Task: estimate the ML-r2SCAN result for triclinic Ta₇Ti₈VN₂₄ (P-1).
Answer: mean electron mass 1.35 m_e

Task: estimate the ML-r2SCAN+U result for cubic AcCrO₃ (Pm-3m).
Answer: mean electron mass 0.73 m_e

Task: estimate the ML-r2SCAN result for monoclinic In₃SbTe₃ (Cm).
Answer: mean electron mass 0.112 m_e

Q: What does ML-r2SCAN give for rhombohedral Sr₃Ga₄O₉ (R32)?
A: The mean electron mass is 0.39 m_e.

Task: estimate the ML-r2SCAN+rVV10 result for trigonal LiPaI₆ (P-31m).
Answer: mean electron mass 18.8 m_e

Task: estimate the ML-r2SCAN result for SrCa2PbSe3S (P4/mmm).
Answer: mean electron mass 0.203 m_e

Task: estimate the ML-r2SCAN result for CsKBeH4 (Cmcm).
Answer: mean electron mass 0.72 m_e

Task: estimate the ML-r2SCAN result for trigonal Li₂Be₃Al₂W₅N₁₂ (P-3m1).
Answer: mean electron mass 0.70 m_e